However they are worded, all statements below give machine-learned estimates of the named method's results, not calculations or measurements. Some random noise has been added.

Entry for Bi occupying one Si site at the SiGe(001) face beneath a layer of Zr2Si (remark: an idealized interface): ML-predicted r2SCAN segregation energy = -1.0 eV.
In ML-predicted r2SCAN, the interfacial segregation energy associated with Sn on a host lattice site at the boundary between SiGe(001) and a film of Hf5Sn3 (relaxed from COD 1523285) (remark: an idealized interface) is -0.5 eV.
In the case of the nearest-neighbour configuration of Au on the Ge sublattice and Hf substituting for Ge in SiGe, the pair binding strength (energy by which the neutral pair lies below its separate neutral constituents) from ML-predicted HSE06 is 0.4 eV.
For a system consisting of B at an interstitial site directly beside a single Cl atom replacing Se in WSe2 (P63/mmc), the ML-predicted HSE06 neutral-pair binding energy is 1.7 eV.
In the ML-predicted r2SCAN+rVV10 description of Al-ended Nb2AlC(0001) (211 MAX structure) covered first with N at a dose of 5.3e14 cm^-2 and then with Cu(111) (remark: this method has passed no lab check, and failed one on pairs that react), the relaxed work of adhesion is 2.4 J/m2.
